Values estimated by a neural network for possibly hypothetical materials (not simulated directly)

C₁₀Li₁₂N₂O₇ in P2₁2₁2 | ML-r²SCAN+rVV10 shifted to the HSE06 gap | birefringence at 589 nm 0.32
Ti₂NiMgO₆ in P2₁/c | ML-r²SCAN+U shifted to the HSE06 gap | birefringence at 589 nm 0.125
SrAs₂O₆ in P3̄1m | ML-r²SCAN shifted to the HSE06 gap | birefringence at 589 nm 0.042
Mg₃S₅F in Amm2 | ML-r²SCAN+U shifted to the HSE06 gap | birefringence at 589 nm 0.36
C9H10N2O4S in P21 | ML-r²SCAN shifted to the HSE06 gap | birefringence at 589 nm 0.211
SnLi₂BaSe₄ in I222 | ML-r²SCAN shifted to the HSE06 gap | birefringence at 589 nm 0.070
Mg₂SrAsP in I4̄m2 | ML-r²SCAN+rVV10 shifted to the HSE06 gap | birefringence at 589 nm 0.086
CdMg₂TeS₂ in Cmc2₁ | ML-r²SCAN shifted to the HSE06 gap | birefringence at 589 nm 0.033
BiLaS₃ in C2/m | ML-r²SCAN+rVV10 shifted to the HSE06 gap | birefringence at 589 nm 0.29
NaFeC₂O₆ in R3̄ | ML-r²SCAN+U shifted to the HSE06 gap | birefringence at 589 nm 0.33
TiTl₃K₃O₈ in R3̄m | ML-r²SCAN shifted to the HSE06 gap | birefringence at 589 nm 0.225
WSrTeO₅F₂ in P3m1 | ML-r²SCAN shifted to the HSE06 gap | birefringence at 589 nm 0.165